Task: estimate the ML-r²SCAN with HSE06's shift result for Si<sub>0.61</sub>H<sub>0.2</sub>N<sub>0.19</sub> glass (mass density 2.211 g cm⁻³) (remark: a learned potential made the glass; this method failed a lab check).
Answer: refractive index at 633 nm 3.27

Q: What does ML-r²SCAN with HSE06's shift give for Hf<sub>0.76</sub>Mg<sub>0.12</sub>Si<sub>0.08</sub>Al<sub>0.04</sub>O<sub>1.86</sub> glass (remark: a learned potential made the glass; this method failed a lab check)?
A: The refractive index at 633 nm is 2.001.

Task: estimate the ML-r²SCAN with HSE06's shift result for amorphous W57Ag25Zn18 oxide (remark: a learned potential made the glass; this method failed a lab check).
Answer: refractive index at 633 nm 2.008

Task: estimate the ML-r²SCAN with HSE06's shift result for Al<sub>0.86</sub>Ba<sub>0.14</sub>O<sub>x</sub>N<sub>y</sub> glass (N/(N+O) = 0.16) (remark: a learned potential made the glass; this method failed a lab check).
Answer: refractive index at 633 nm 1.751

Q: What does ML-r²SCAN with HSE06's shift give for Mg<sub>22</sub>N<sub>16</sub>Zr<sub>62</sub> glass (mass density 2.115 g cm⁻³) (remark: a learned potential made the glass; this method failed a lab check)?
A: The refractive index at 633 nm is 2.427.

Task: estimate the ML-r²SCAN with HSE06's shift result for W<sub>0.46</sub>Ta<sub>0.27</sub>Te<sub>0.18</sub>Ge<sub>0.09</sub>O<sub>2.595</sub> glass (remark: a learned potential made the glass; this method failed a lab check).
Answer: refractive index at 633 nm 1.978

Task: estimate the ML-r²SCAN with HSE06's shift result for Sr<sub>0.37</sub>Ta<sub>0.34</sub>Si<sub>0.29</sub>O<sub>1.8</sub> glass (remark: a learned potential made the glass; this method failed a lab check).
Answer: refractive index at 633 nm 1.794

Q: What does ML-r²SCAN with HSE06's shift give for Zn<sub>0.4</sub>Ga<sub>0.3</sub>Te<sub>0.15</sub>Sn<sub>0.15</sub>O<sub>1.45</sub> glass (remark: a learned potential made the glass; this method failed a lab check)?
A: The refractive index at 633 nm is 2.002.

Task: estimate the ML-r²SCAN with HSE06's shift result for Si<sub>0.56</sub>Nb<sub>0.24</sub>Sr<sub>0.2</sub>O<sub>x</sub>N<sub>y</sub> glass (N/(N+O) = 0.36) (remark: a learned potential made the glass; this method failed a lab check).
Answer: refractive index at 633 nm 1.940

Task: estimate the ML-r²SCAN with HSE06's shift result for Ta<sub>0.51</sub>Hf<sub>0.35</sub>Al<sub>0.14</sub>O<sub>2.185</sub> glass (remark: a learned potential made the glass; this method failed a lab check).
Answer: refractive index at 633 nm 2.047

Q: What does ML-r²SCAN with HSE06's shift give for La<sub>0.73</sub>Al<sub>0.19</sub>Zr<sub>0.08</sub>O<sub>1.54</sub> glass (remark: a learned potential made the glass; this method failed a lab check)?
A: The refractive index at 633 nm is 2.025.

Task: estimate the ML-r²SCAN with HSE06's shift result for Hf<sub>0.33</sub>Zr<sub>0.32</sub>La<sub>0.27</sub>Nb<sub>0.08</sub>O<sub>1.905</sub> glass (remark: a learned potential made the glass; this method failed a lab check).
Answer: refractive index at 633 nm 2.117

Task: estimate the ML-r²SCAN with HSE06's shift result for Zn<sub>0.6</sub>Al<sub>0.31</sub>Ga<sub>0.05</sub>Mg<sub>0.04</sub>O<sub>1.18</sub> glass (remark: a learned potential made the glass; this method failed a lab check).
Answer: refractive index at 633 nm 1.847

Q: What does ML-r²SCAN with HSE06's shift give for amorphous Si88B12 oxynitride with 27% N (remark: a learned potential made the glass; this method failed a lab check)?
A: The refractive index at 633 nm is 1.605.

Task: estimate the ML-r²SCAN with HSE06's shift result for Si<sub>0.55</sub>In<sub>0.32</sub>La<sub>0.13</sub>O<sub>1.775</sub> glass (remark: a learned potential made the glass; this method failed a lab check).
Answer: refractive index at 633 nm 1.740

Task: estimate the ML-r²SCAN with HSE06's shift result for amorphous S57Bi23Al14Hf6 oxide (remark: a learned potential made the glass; this method failed a lab check).
Answer: refractive index at 633 nm 1.786

Q: What does ML-r²SCAN with HSE06's shift give for Si<sub>0.57</sub>Sr<sub>0.24</sub>Ti<sub>0.19</sub>O<sub>1.76</sub> glass (remark: a learned potential made the glass; this method failed a lab check)?
A: The refractive index at 633 nm is 1.693.

Task: estimate the ML-r²SCAN with HSE06's shift result for Si<sub>0.75</sub>Zr<sub>0.18</sub>Al<sub>0.07</sub>O<sub>1.965</sub> glass (remark: a learned potential made the glass; this method failed a lab check).
Answer: refractive index at 633 nm 1.577

Q: What does ML-r²SCAN with HSE06's shift give for amorphous Si92Al8 oxynitride with 26% N (remark: a learned potential made the glass; this method failed a lab check)?
A: The refractive index at 633 nm is 1.627.

Task: estimate the ML-r²SCAN with HSE06's shift result for Y<sub>0.38</sub>Hf<sub>0.35</sub>Al<sub>0.18</sub>Si<sub>0.09</sub>O<sub>1.72</sub> glass (remark: a learned potential made the glass; this method failed a lab check).
Answer: refractive index at 633 nm 1.934

Q: What does ML-r²SCAN with HSE06's shift give for amorphous Ti64Al23Hf13 oxide (remark: a learned potential made the glass; this method failed a lab check)?
A: The refractive index at 633 nm is 2.228.

Q: What does ML-r²SCAN with HSE06's shift give for amorphous Al51Hf27Nb18Ta4 oxide (remark: a learned potential made the glass; this method failed a lab check)?
A: The refractive index at 633 nm is 1.952.

Task: estimate the ML-r²SCAN with HSE06's shift result for amorphous Si63W37 oxide (remark: a learned potential made the glass; this method failed a lab check).
Answer: refractive index at 633 nm 1.648

Task: estimate the ML-r²SCAN with HSE06's shift result for amorphous Si–In–O (30.5 at.% Si, 3.4 at.% In and 66.1 at.% O) (remark: a learned potential made the glass; this method failed a lab check).
Answer: refractive index at 633 nm 1.511

Q: What does ML-r²SCAN with HSE06's shift give for Si<sub>0.5</sub>Sn<sub>0.28</sub>Ga<sub>0.22</sub>O<sub>1.89</sub> glass (remark: a learned potential made the glass; this method failed a lab check)?
A: The refractive index at 633 nm is 1.694.

Q: What does ML-r²SCAN with HSE06's shift give for Hf<sub>0.68</sub>Pb<sub>0.32</sub>O<sub>1.68</sub> glass (remark: a learned potential made the glass; this method failed a lab check)?
A: The refractive index at 633 nm is 2.190.

Q: What does ML-r²SCAN with HSE06's shift give for amorphous Te83La11Nb6 oxide (remark: a learned potential made the glass; this method failed a lab check)?
A: The refractive index at 633 nm is 2.147.

Task: estimate the ML-r²SCAN with HSE06's shift result for Ta<sub>0.82</sub>Hf<sub>0.15</sub>Al<sub>0.03</sub>O<sub>2.395</sub> glass (remark: a learned potential made the glass; this method failed a lab check).
Answer: refractive index at 633 nm 2.086

Q: What does ML-r²SCAN with HSE06's shift give for amorphous Y34W66 at 2.445 g/cm³ (remark: a learned potential made the glass; this method failed a lab check)?
A: The refractive index at 633 nm is 2.571.

Task: estimate the ML-r²SCAN with HSE06's shift result for La<sub>0.62</sub>Lu<sub>0.38</sub>O<sub>1.5</sub> glass (remark: a learned potential made the glass; this method failed a lab check).
Answer: refractive index at 633 nm 2.050

Task: estimate the ML-r²SCAN with HSE06's shift result for Sn<sub>0.43</sub>Ti<sub>0.39</sub>Te<sub>0.11</sub>Si<sub>0.07</sub>O<sub>2</sub> glass (remark: a learned potential made the glass; this method failed a lab check).
Answer: refractive index at 633 nm 2.127

Q: What does ML-r²SCAN with HSE06's shift give for Zn<sub>0.54</sub>Si<sub>0.38</sub>Ga<sub>0.08</sub>O<sub>1.42</sub> glass (remark: a learned potential made the glass; this method failed a lab check)?
A: The refractive index at 633 nm is 1.724.